Surrogate-model predictions:

Q: What does ML-PBEsol give for CuLaSb<sub>2</sub> in P4/nmm?
A: The tensile modulus is 85 GPa.

Q: What does ML-r2SCAN give for Ta2Sb4S11 in P-1?
A: The crystal binding energy relative to isolated atoms is 4.09 eV/atom.

Task: estimate the ML-r2SCAN+rVV10 result for the (10-14) surface of GeSb2Se4 in R-3m.
Answer: position of filled surface states above the valence band edge 0.131 eV

Q: What does ML-r2SCAN+rVV10 give for the (100) surface of Ba2BiYSe5 in Cmc21?
A: The position of filled surface states above the valence band edge is 0.116 eV.

Q: What does ML-r2SCAN give for CaMg2Al in Cmcm?
A: The ε″ (interband, 0.75 eV) is 34.5.

Q: What does ML-r2SCAN give for N<sub>10</sub>PSc<sub>7</sub>TiZr in P6<sub>3</sub>/mmc?
A: The net magnetization is 0.000 Bohr magnetons per atom.

Task: estimate the ML-r2SCAN result for CuRhS<sub>2</sub> in R-3m.
Answer: maximum IR mode intensity 48 km/mol

Q: What does ML-r2SCAN shifted to the HSE06 gap give for Bi2GeWO8 in I-4?
A: The refractive index perpendicular to the c axis at 589 nm is 2.39.